{"formula": "Lu6Co2Ca", "sg": "Immm", "xc": "ML-r2SCAN meta-GGA", "predicted band gap [eV]": 0.00}
{"formula": "Sc₂NbNi₉", "sg": "P4/mmm", "xc": "ML-r2SCAN meta-GGA", "predicted band gap [eV]": 0.00}
{"formula": "Cu₂Ni₃Se₈", "sg": "C2/m", "xc": "ML-r2SCAN+rVV10", "predicted band gap [eV]": 0.00}
{"formula": "PdZrIn₃", "sg": "P2₁/c", "xc": "ML-r2SCAN meta-GGA", "predicted band gap [eV]": 0.00}